Compound & Functional & Remark & Young's modulus [GPa] \\
\hline
non-crystalline 59.3HfO$_{2}$·23.5Al$_{2}$O$_{3}$·17.3TiO$_{2}$ & ML-r2SCAN+rVV10 & a learned potential made the glass & 150 \\
non-crystalline Si$_{65}$C$_{27}$N$_{8}$ (at.%, 2.154 g/cc) & ML-r2SCAN+rVV10 & a learned potential made the glass & 118 \\